Machine-learning estimates, not calculations

compound & theory & remark & result \\
\hline
Ni$_{3}$C(10-14) on Pb$_{2}$ZrTiO$_{6}$(100) [perovskite (110)] & ML-r2SCAN+rVV10 & this method failed a lab check: work of separation & work of separation per unit area 2 J m⁻² \\
Fm-3m Li3Sb(100) on P63mc CdS(10-10) & ML-r2SCAN+rVV10 & - & work of separation per unit area 1 J m⁻² \\
Al(111) on Rb$_{2}$SnCl$_{6}$(100) & ML-r2SCAN+rVV10 & this method failed a lab check: work of separation & work of separation per unit area 0.2 J m⁻² \\
Y(0001) on NbC(001) (rock salt structure) & ML-r2SCAN+rVV10 & this method has passed no lab check, and failed one on pairs that react & interface separation energy 2.9 J m⁻² \\
V$_{3}$B$_{4}$(110) on PtIn$_{2}$(111) & ML-r2SCAN+rVV10 & - & work of separation per unit area 2.1 J m⁻² \\
TiS$_{3}$(001) on SrGeTeO$_{6}$(0001) & ML-r2SCAN+rVV10 & - & work of separation per unit area 0.4 J m⁻² \\
PtCoO$_{2}$(11-20) on YPO$_{4}$(110) & ML-r2SCAN+rVV10 & this method failed a lab check: work of separation & work of separation per unit area 1 J m⁻² \\
Pm-3m NbRh3(111) on P4/nmm SmSF(001) & ML-r2SCAN+rVV10 & this method failed a lab check: work of separation & work of separation per unit area 2 J m⁻² \\
I4/m Ti4O5(100) on Fm-3m K2S(111) & ML-r2SCAN+rVV10 & this method failed a lab check: work of separation & work of separation per unit area 0.5 J m⁻² \\
Pm-3m ScAl3(100) on Fm-3m LuS(100) & ML-r2SCAN+rVV10 & - & work of separation per unit area 1.5 J m⁻² \\
SrAu$_{2}$O$_{4}$(112) on BaS$_{3}$(100) & ML-r2SCAN+rVV10 & - & work of separation per unit area 1.3 J m⁻² \\
LaBO$_{3}$(101) on Rb$_{2}$TeCl$_{6}$(100) & ML-r2SCAN+rVV10 & - & work of separation per unit area 0.3 J m⁻² \\
NbTe$_{4}$(100) on ZnWO$_{4}$(111) & ML-r2SCAN+rVV10 & this method failed a lab check: work of separation & work of separation per unit area 0.4 J m⁻² \\
TiAl(101) on LaRu$_{2}$(110) & ML-r2SCAN+rVV10 & - & work of separation per unit area 3.7 J m⁻² \\
Pm-3m TiRe(110) on I4/mcm Ta2Si(211) & ML-r2SCAN+rVV10 & - & work of separation per unit area 5.5 J m⁻² \\
Al(100) on BiInO$_{3}$(100) & ML-r2SCAN+rVV10 & this method failed a lab check: work of separation & work of separation per unit area 2.1 J m⁻² \\